# Surrogate-model predictions for materials that may not exist (not first-principles results)

[ML-DFT (r2SCAN)] Cu2NiMo (Pmc2_1, orthorhombic): cohesive energy = 4.45 eV/atom
[ML-DFT (r2SCAN)] Tb2BaO4 (C2/m, monoclinic): cohesive energy = 6.67 eV/atom
[ML-DFT (r2SCAN)] Pd13Ag4Sc6Ca3 (Pmmm, orthorhombic): cohesive energy = 4.38 eV/atom
[ML-DFT (r2SCAN)] Sn3LiTi5 (P6_3/mcm, hexagonal): cohesive energy = 4.24 eV/atom
[ML-DFT (r2SCAN)] CaCo2S4 (Fd-3m): cohesive energy = 4.23 eV/atom
[ML-DFT (r2SCAN)] Pr18Zn11Ga6Cu6Pt2 (Immm): cohesive energy = 3.75 eV/atom
[ML-DFT (r2SCAN)] RhPdLa4 (C2/c, monoclinic): cohesive energy = 4.74 eV/atom
[ML-DFT (r2SCAN)] Ag2PbC2O6 (C2/m, monoclinic): cohesive energy = 4.79 eV/atom
[ML-DFT (r2SCAN)] SrAu2(SO4)4 (C2/m): cohesive energy = 4.26 eV/atom
[ML-DFT (r2SCAN)] SnAuTi4N2 (P-6m2, hexagonal): cohesive energy = 5.58 eV/atom
[ML-DFT (r2SCAN)] Au4V (I4/m, tetragonal): cohesive energy = 3.75 eV/atom
[ML-DFT (r2SCAN)] Bi2PdTi4 (I4/mcm, tetragonal): cohesive energy = 4.24 eV/atom
[ML-DFT (r2SCAN)] Ir3Ni5P3 (I41md): cohesive energy = 5.38 eV/atom
[ML-DFT (r2SCAN)] W3Ru3Ir8Nb4Hf6 (Cmmm, orthorhombic): cohesive energy = 7.51 eV/atom
[ML-DFT (r2SCAN)] RbSmO3 (P6_322, hexagonal): cohesive energy = 5.03 eV/atom
[ML-DFT (r2SCAN)] Cs2Er2Al2TeO10 (P21/c): cohesive energy = 5.56 eV/atom
[ML-r²SCAN+rVV10] SrSnSe2 (Pmc21): cohesive energy = 4.09 eV/atom
[ML-r²SCAN+rVV10] Rb3Sb2Cl9 (P-3m1, trigonal): cohesive energy = 3.04 eV/atom
[ML-r²SCAN+rVV10] LiSn2LuSe4 (P2/m): cohesive energy = 4.14 eV/atom
[ML-DFT (r2SCAN)] Ga2Pd3Ag6 (C2/m, monoclinic): cohesive energy = 3.36 eV/atom
[ML-DFT (r2SCAN)] Tc2SrO8 (R-3, rhombohedral): cohesive energy = 5.28 eV/atom
[ML-DFT (r2SCAN)] Bi4Co4In3Ca9 (P2_1/m, monoclinic): cohesive energy = 3.24 eV/atom
[ML-DFT (r2SCAN)] Ba2Sr2Pt (P4/mmm): cohesive energy = 3.02 eV/atom
[ML-DFT (r2SCAN)] MoVAu (Imma, orthorhombic): cohesive energy = 4.54 eV/atom
[ML-DFT (r2SCAN)] PuY3Sr2Cs3GeSe12 (R-3m, rhombohedral): cohesive energy = 4.29 eV/atom
[ML-DFT (r2SCAN)] Bi3AgSc4Mg12 (Cm, monoclinic): cohesive energy = 2.53 eV/atom
[ML-DFT (r2SCAN)] CoCr3MnN5 (P-42m, tetragonal): cohesive energy = 4.73 eV/atom
[ML-DFT (r2SCAN)] PdSc6P2S3 (C2/m, monoclinic): cohesive energy = 5.42 eV/atom
[ML-DFT (r2SCAN)] NiMg2Nd (Cmcm, orthorhombic): cohesive energy = 3.23 eV/atom
[ML-r²SCAN+rVV10] Hf2PNO (P2_1/m, monoclinic): cohesive energy = 7.19 eV/atom
[ML-DFT (r2SCAN)] Pt4Ir (R-3m, rhombohedral): cohesive energy = 5.92 eV/atom
[ML-r²SCAN+rVV10] C9H7BrCuN3O2 (P-1, triclinic): cohesive energy = 5.03 eV/atom